Values estimated by a neural network (not first-principles results).

trigonal W$_2$MnInO$_8$ in P$\bar{3}$m1, no. 164 by ML-r²SCAN+U -> m$_e$* along c 11.5 m_e
rhombohedral ZnAuMg$_2$ in R$\bar{3}$m, no. 166 by ML-r²SCAN -> reflectance trough wavelength 591 nm
Y2Ta3As2NO12 in P-1 by ML-r²SCAN+U and HSE06 -> integrated IR intensity (strongest peak) 3145 km/mol
tetragonal AgNi$_3$Mn$_2$ in P4/mmm, no. 123 by ML-r²SCAN -> max. plasma freq. 5.98 eV
orthorhombic SnZnLi$_2$O$_4$ in Pmn2$_1$, no. 31 by ML-r²SCAN -> integrated IR intensity (strongest peak) 706 km/mol
Mn2Ru(CN)6 in P-31m by ML-r²SCAN -> estimated direct band gap 3.25 eV
SrAgScSeS2 in Cmcm by ML-r²SCAN with spin–orbit coupling -> band gap E$_g$ including spin-orbit coupling (r2SCAN) 1.31 eV
rhombohedral ZrBaF$_6$ in R$\bar{3}$m, no. 166 by ML-r²SCAN shifted to the HSE06 gap -> estimated onset energy in excess of the band gap E$_g$ 0.213 eV
TlCeBr4 in C2/c by ML-r²SCAN+rVV10 -> m$_e$* along c 28.2 m_e
triclinic Ti$_5$Cr$_2$O$_{13}$ in P$\bar{1}$, no. 2 by ML-r²SCAN+U -> C$_{66}$ 123.8 GPa
SrCuGa5 in I4/mmm by ML-r²SCAN -> volume per atom 19.4 Å³/atom
cubic CaTe(100) covered by cubic YB$_{12}$(111) by ML-r²SCAN+rVV10 -> shortest interfacial contact distance 2.50 angstrom